Surrogate-model predictions

## polar orthorhombic HfO2, Ru atom at an interstitial site [+1]
ML-predicted r2SCAN results
energy barrier for diffusion (excluding formation): 2.46 eV